Learned estimates of DFT results (not calculations).

formula & functional & remark & valence offset (film less substrate) [eV] \\
\hline
Fm-3m NaCl(110) on R-3 Ba2BiSbO6(01-12), fit 3 & ML-r²SCAN+rVV10 with HSE06 band edges & - & -2.52 \\
P-3m1 MgBr2(0001) on Fm-3m KF(100) & ML-r²SCAN+rVV10 with HSE06 band edges & - & -0.11 \\
Cmcm InBr(010) on P2/c LuTaO4(010) & ML-r²SCAN+rVV10 with HSE06 band edges & - & 3.95 \\
Imma Zn2SnO4(001) [spinel (100)] on I4/mmm K2MgH4(001) & ML-r²SCAN+rVV10 with HSE06 band edges & - & -0.23 \\
rhombohedral NaHoS2(0001) on top of rhombohedral Y6WO12(10-11) & ML-r²SCAN+rVV10 with HSE06 band edges & 4f levels left out & 1.58 \\
orthorhombic PtGeSe(010) on top of tetragonal SnO2(100) & ML-r²SCAN+rVV10 with HSE06 band edges & - & 2.51 \\
hexagonal MoS2(0001) on top of rhombohedral RbPrSe2(0001) & ML-r²SCAN+rVV10 with HSE06 band edges & 4f levels left out & -0.99 \\
wurtzite-stannite Cu2ZnSiS4(010) on top of B1 NaI(110) & ML-r²SCAN+rVV10 with HSE06 band edges & - & 0.93 \\
orthorhombic Pb2OClF(001) on top of hexagonal CaIn2P2(0001) & ML-r²SCAN+rVV10 with HSE06 band edges & - & -2.76 \\
tetragonal KN3(112) on top of hexagonal BaAgP(0001), lattice match 2 & ML-r²SCAN+rVV10 with HSE06 band edges & - & -3.93 \\
hexagonal InN(11-20) on top of orthorhombic KNbO3(010) & ML-r²SCAN+rVV10 with HSE06 band edges & - & 1.83 \\
wurtz-stannite Cu2CdSiS4(010) on top of TiO2(101) [I41/amd] & ML-r²SCAN+rVV10 with HSE06 band edges & - & 2.52 \\
F-43m CdS(111)A on R-3c RhF3(0001) & ML-r²SCAN+rVV10 with HSE06 band edges & - & 0.47 \\
perovskite YScO3(100) on top of cubic LiI(110) & ML-r²SCAN+rVV10 with HSE06 band edges & - & -1.13 \\
cubic SrZrO3(110) on top of tetragonal CuInS2(101) & ML-r²SCAN+rVV10 with HSE06 band edges & - & -2.26 \\
Ibam Na3AgO2(110) on Ibam Na3AgO2(001) & ML-r²SCAN+rVV10 with HSE06 band edges & - & 0.23 \\
hexagonal MoS2(0001) on top of SiC(110) [F-43m] & ML-r²SCAN+rVV10 with HSE06 band edges & - & 0.98 \\
tetragonal BiOCl(001) on top of cubic antiperovskite K3AuO(110) & ML-r²SCAN+rVV10 with HSE06 band edges & - & -3.27 \\
tetragonal MgF2(100) on top of tetragonal AgAlS2(103) & ML-r²SCAN+rVV10 with HSE06 band edges & - & -5.11 \\
monoclinic BiO2(100) on top of trigonal Pd3P2S8(0001) & ML-r²SCAN+rVV10 with HSE06 band edges & - & 0.87 \\
trigonal Mg4Ta2O9(0001) on top of cubic SnTe(111) & ML-r²SCAN+rVV10 with HSE06 band edges & - & -3.99 \\
orthorhombic BaCl2(001) on top of cubic AlAs(110) & ML-r²SCAN+rVV10 with HSE06 band edges & - & -3.08 \\
cubic BP(100) on top of rhombohedral MgAl2Se4(0001) & ML-r²SCAN+rVV10 with HSE06 band edges & - & -0.25 \\
Ibam Ba2ZnAs2(010) on Pn-3m SiC2N4(110) & ML-r²SCAN+rVV10 with HSE06 band edges & - & 2.90 \\